The following values are all machine-learning estimates of the named functional's results, rather than calculations or measurements. Some random noise has been added.

For 3C-SiC with one W atom in place of a host Si atom sitting right next to a vacant Si site, the neutral binding energy (referenced to the two isolated neutral defects, positive if pairing is favoured) at the surrogate HSE06 level of theory is about 1.68 eV.
With the surrogate r2SCAN functional, the dopant segregation energy for substitutional Te on the Ge site at the interface between TiN (rock salt) and Ge(110) (remark: an idealized interface) works out to -3.0 eV.
The surrogate HSE06 value of the complex binding energy (sum of the two neutral formation energies minus that of the neutral pair) for a single vacancy directly beside Cd at a site normally held by Si in Si (Fd-3m) is 2.50 eV.
The surrogate HSE06 functional places the neutral binding energy (referenced to the two isolated neutral defects, positive if pairing is favoured) for one Ca atom in place of a host Ge atom and a single Br atom replacing Si on neighbouring sites in SiGe (F-43m) at 2.93 eV.
